ML estimates for materials that may not exist (not first-principles results)

compound & space group & case & functional & remark & result \\
\hline
MgScB$_{4}$ & P6/mmm & (11-20) surface & ML-RPBE & - & RPBE adsorption energy of N -1.48 eV \\
C$_{21}$H$_{15}$BiO$_{6}$ & R3 & - & ML-HSE06 & without LO-TO splitting & highest Γ-point phonon frequency 3181 cm^-1 \\
ScSbO4 & Cmmm & (221) surface, from the bulk band edges & ML-HSE06 & - & ionization potential 8.35 eV \\
Y$_{2}$InSe & Cmcm & (101) surface & ML-r2SCAN & - & γ$_{surf}$ 0.76 J/m^2 \\
N$_{52}$Sr$_{48}$ glass (density 3.016 g/cm³) & - & - & ML-r2SCAN+rVV10 & a learned potential made the glass & Young's modulus of elasticity 91 GPa \\
junction between Al$_{0.0625}$Ga$_{0.9375}$As$_{0.4375}$Sb$_{0.5625}$ and Al$_{0.6875}$Ga$_{0.3125}$As$_{0.875}$P$_{0.125}$ grown on GaAs(001) & - & - & ML-HSE06 with spin–orbit coupling & this method failed a lab check & VBM of Al$_{0.0625}$Ga$_{0.9375}$As$_{0.4375}$Sb$_{0.5625}$ relative to Al$_{0.6875}$Ga$_{0.3125}$As$_{0.875}$P$_{0.125}$ 1.16 eV \\
junction between NaNb$_{0.5}$Sb$_{0.5}$O$_{3}$ and AgTaO$_{3}$ grown on SrTiO$_{3}$(001) & - & - & an ML model of a dielectric-dependent hybrid with spin–orbit coupling & this method failed a lab check & CBM of AgTaO$_{3}$ relative to NaNb$_{0.5}$Sb$_{0.5}$O$_{3}$ -0.40 eV \\
SO$_{2}$ & P4$_{2}$/mbc & (100) surface, from the bulk band edges & ML-r2SCAN+rVV10 & - & ionization potential 8.38 eV \\
ZrO$_{2}$–NiTi interface & - & - & ML-r2SCAN & a learned potential made the glass & ideal work of separation with unrelaxed surfaces 3.72 J/m^2 \\
P42/mnm MgF2(110) on I41/a AgTcO4(001) & - & - & ML-r2SCAN+rVV10 & this method failed a lab check & interface separation energy 0.60 J/m^2 \\
V$_{5}$B$_{6}$ & Cmcm & - & ML-r2SCAN & - & incompressibility 291 GPa \\
CoAl (110)/orthorhombic perovskite-type YAlO$_{3}$ (100) stack & - & - & ML-r2SCAN+rVV10 & this method failed a lab check & work of interfacial separation per unit area 1.50 J/m^2 \\
C16H30Al2P2O2 & P-1 & - & ML-r2SCAN+rVV10 & - & estimated band gap 3.83 eV \\
RbBaGdO$_{4}$ & P2/c & - & ML-r2SCAN & - & electron band mass 1.07 m_0 \\
Nb$_{2}$Mo$_{3}$O$_{14}$ & Pmn2$_{1}$ & - & ML-r2SCAN & - & formation energy -2.36 eV per atom \\
SrNi4Si2 & I4/mcm & - & ML-r2SCAN & - & formation energy -0.46 eV per atom \\